Machine-learning estimates, not calculations

BaPd(010) [Cmcm] deposited on CsS(011) [Immm]
functional: surrogate r²SCAN+rVV10
remark: this method failed a lab check: work of separation
work of separation: 0.4 J/m2

ZnAl2S4(110) on a Tl2PtCl6(110) substrate
functional: surrogate r²SCAN+rVV10
work of separation: 0.32 J/m2